Estimates, from a fitted model

# ML-estimated band gap energy [eV]; ML-estimated formation enthalpy [eV/at.]; ML-estimated atomic volume [Å³]
Cs1 O3 2.5 -0.68 21
Ba1 K2 O2 (C2/c) 3.7 -1.94 22
C2 Li2 S5 3.5 -0.42 19.8
Al1 Cl3 Cs1 (I4/mmm) 4.5 -1.91 30
Rb0.95Cs0.05Fe2Se3 0.68 -0.73 27
FeO8S3Zn 3.2 -1.45 13.1
Pr0.25La0.75OBiS2 1.0 -1.85 23
BaHg3(TeCl3)2 3.0 -1.15 30
Ba3 Be4 Mn2 P6 0.9 -0.90 19.5
Ag4 B1 Na1 O4 2.2 -1.04 14.1
Cu0.009Li0.001Bi2Se2S 0.45 -0.31 28
PbAsO2I (I4/mmm) 2.7 -1.12 21
Cs2SnI5.7Br0.3 (Fm-3m) 1.3 -1.09 44
Al0.66In0.34Sb (P63mc) 1.3 -0.23 31
Ag3 Pr1 Se3 1.2 -0.87 24
MgZn0.97Pd0.03MnO4 2.0 -2.25 10.5